Machine-learning estimates, not calculations

* Fm-3m Au(111) on P2/c Lu2WO6(101): ML-predicted r2SCAN+rVV10 (remark: this method failed a lab check: work of separation) separation work 0.94 J m-2
* I41md TaAs(001) on Pa-3 FeS2(100): ML-predicted r2SCAN+rVV10 (remark: this method failed a lab check: work of separation) separation work 3.24 J m-2
* P63/mcm Y5Ge3(10-10) on Imma BaAg2(112): ML-predicted r2SCAN+rVV10 separation work 1.63 J m-2
* orthorhombic FeP2(010) on a ferroelectric orthorhombic HfO2(110) substrate: ML-predicted r2SCAN+rVV10 separation work 1.44 J m-2
* Cmcm ScSi(010) on I-42d MgGeAs2(100): ML-predicted r2SCAN+rVV10 (remark: this method failed a lab check: work of separation) separation work 1.79 J m-2
* Y(0001) coating on rhombohedral perovskite-type LaAlO3(10−10): ML-predicted r2SCAN+rVV10 (remark: this method failed a lab check: a work of adhesion's change between two substrates) ideal work of separation (W_sep) 1.91 J m-2
* fcc Pb(100) on an orthorhombic TiP2S6(110) substrate: ML-predicted r2SCAN+rVV10 (remark: this method failed a lab check: work of separation) separation work 0.39 J m-2
* Fm-3m HfC(100) on Cmmm CdUO4(010): ML-predicted r2SCAN+rVV10 (remark: this method failed a lab check: work of separation) separation work 1.2 J m-2
* Fd-3m ZrMo2(100) on Pmmn Cu3Ge(001): ML-predicted r2SCAN+rVV10 separation work 3.42 J m-2
* cubic Ar(111) on a rhombohedral RbHoS2(0001) substrate: ML-predicted r2SCAN+rVV10 separation work 0.07 J m-2
* hexagonal WN(10-12) on a cubic ZrIr3(100) substrate: ML-predicted r2SCAN+rVV10 separation work 6.26 J m-2
* R-3m SrNiF6(11-20) on P-4m2 InGaSb2(001) [zincblende (100)]: ML-predicted r2SCAN+rVV10 separation work 1.74 J m-2
* hexagonal TaB2(10-11) on an orthorhombic Rh2S3(001) substrate: ML-predicted r2SCAN+rVV10 (remark: this method failed a lab check: work of separation) separation work 1.95 J m-2
* hcp Os(0001) on a wurtzite-derived Mg2PN3(100) substrate: ML-predicted r2SCAN+rVV10 (remark: this method failed a lab check: work of separation) separation work 1.81 J m-2
* cubic Fe(110) on an orthorhombic BaTiO3(100) substrate: ML-predicted r2SCAN+rVV10 (remark: this method failed a lab check: work of separation) separation work 1.99 J m-2
* rhombohedral PtTe(0001) on a hexagonal K3Bi(0001) substrate: ML-predicted r2SCAN+rVV10 (remark: this method failed a lab check: work of separation) separation work 0.62 J m-2